compound & method & remark & result \\
\hline
Ba0.5Sr0.5HfO3/Sr0.5Pb0.5ZrO3 grown on KTaO3(001) & an ML model of a dielectric-dependent hybrid+SOC & this method failed a lab check & CBO (Sr0.5Pb0.5ZrO3 − Ba0.5Sr0.5HfO3) -0.55 eV \\
La0.5Bi0.5Al0.75Sc0.25O3/PbTiO3 grown on Ba0.5Pb0.5TiO3(001) & an ML model of a dielectric-dependent hybrid+SOC & this method failed a lab check & CBO (PbTiO3 − La0.5Bi0.5Al0.75Sc0.25O3) -1.00 eV \\
β-Al1.5In0.25Ga0.25O3/β-Al0.5In0.25Ga1.25O3 grown on β-AlGaO3(001) & an ML model of a dielectric-dependent hybrid+SOC & this method failed a lab check & CBO (β-Al0.5In0.25Ga1.25O3 − β-Al1.5In0.25Ga0.25O3) -0.71 eV \\
LaYO3/KTaO3 on PbZr0.75Sn0.25O3(001) & an ML model of a dielectric-dependent hybrid+SOC & this method failed a lab check & CBO (KTaO3 − LaYO3) -3.12 eV \\
LaGaO3/BiIn0.25Lu0.75O3 grown on SrTiO3(001) & an ML model of a dielectric-dependent hybrid+SOC & this method failed a lab check & CBO (BiIn0.25Lu0.75O3 − LaGaO3) -0.95 eV \\
β-AlIn0.25Ga0.75O3/β-Al0.5In0.5GaO3 grown on β-Ga2O3(−201) & an ML model of a dielectric-dependent hybrid+SOC & this method failed a lab check & CBO (β-Al0.5In0.5GaO3 − β-AlIn0.25Ga0.75O3) -0.53 eV \\
Sr0.5Pb0.5SnO3/LaAl0.25In0.75O3 grown on Ba0.5Sr0.5ZrO3(001) & an ML model of a dielectric-dependent hybrid+SOC & this method failed a lab check & CBO (LaAl0.25In0.75O3 − Sr0.5Pb0.5SnO3) 1.81 eV \\
KNbO3/NaTa0.5Sb0.5O3 grown on PrScO3(001) & an ML model of a dielectric-dependent hybrid+SOC & this method failed a lab check & CBO (NaTa0.5Sb0.5O3 − KNbO3) 1.27 eV \\
LaAl0.5Sc0.5O3/KTaO3 on Ba0.5Pb0.5Zr0.5Ge0.5O3(001) & an ML model of a dielectric-dependent hybrid+SOC & this method failed a lab check & CBO (KTaO3 − LaAl0.5Sc0.5O3) -2.55 eV \\
YInO3/BaZrO3 on BaTiO3(001) & an ML model of a dielectric-dependent hybrid+SOC & this method failed a lab check & CBO (BaZrO3 − YInO3) -0.12 eV \\
SrSnO3/KTaO3 grown on LaScO3(001) & an ML model of a dielectric-dependent hybrid+SOC & this method failed a lab check & CBO (KTaO3 − SrSnO3) -0.12 eV \\
BaSn0.5Ge0.5O3/PbSnO3 grown on PbSnO3(001) & an ML model of a dielectric-dependent hybrid+SOC & this method failed a lab check & CBO (PbSnO3 − BaSn0.5Ge0.5O3) 1.79 eV \\